Approximate values from a learned model for materials that may not exist.

Calculations on Rb2SnBr5Cl (space group I4mm, tetragonal) with ML-r2SCAN+rVV10 yield a hole mass of 1.35 m_e. Calculations on K5YFe8P2S16 (space group P2221, orthorhombic) with ML-r2SCAN+rVV10 yield a hole mass of 11.1 m_e. Calculations on Nd2Hf2O5S2 (space group I4/mmm, tetragonal) with ML-r²SCAN yield a hole mass of 0.83 m_e. With ML-r²SCAN, we obtain for LiC5H3O2N4·2H2O (space group P1, triclinic) a hole mass of 6.0 m_e. Calculations on CsPb (space group I41/acd, tetragonal) with ML-r²SCAN yield a hole mass of 0.62 m_e. Calculations on Ga2MoO5 (space group P2/c, monoclinic) with ML-r²SCAN yield a hole mass of 3.9 m_e. With ML-r²SCAN, we obtain for SrAu2F8 (space group P4/mcc, tetragonal) a hole mass of 4.6 m_e. Calculations on MnP2O7 (space group P63/m, hexagonal) with ML-r2SCAN+U yield a hole mass of 6.1 m_e. With ML-r²SCAN, we obtain for Li2ScNpN4 (space group I-4m2, tetragonal) a hole mass of 0.95 m_e. With ML-r²SCAN, we obtain for AcNbON2 (space group P4mm, tetragonal) a hole mass of 0.81 m_e. With ML-r2SCAN+rVV10, we obtain for Sc7RhBr12 (space group R-3, rhombohedral) a hole mass of 3.6 m_e. With ML-r2SCAN, without spin-orbit coupling, averaged at 300 K, over all directions, we obtain for TbIrS3 (space group P6322) a mean hole mass of 1.06 mₑ.